# Properties predicted by machine learning for materials that may not exist (not first-principles results)

Formula & Space group & Case & Theory & Result \\
\hline
HfSrTeO$_{6}$ & P2$_{1}$/m & - & ML-r²SCAN & formation energy per atom -2.56 eV/atom \\
GaAg$_{2}$BaS$_{4}$ & I222 & - & ML-r²SCAN & plasma frequency 1.96 eV \\
Mo$_{2}$Pr$_{2}$O$_{9}$ & P2$_{1}$/c & neutral O monovacancy ($\mathrm{V_{O}}$), O-rich & ML-HSE06 & formation energy E$_{f}$ 4.14 eV \\
Al$_{5}$In$_{3}$Ni$_{4}$S$_{16}$ & P-1 & (001) slab & ML-r2SCAN+rVV10 & γ$_{surf}$ 0.33 J m-2 \\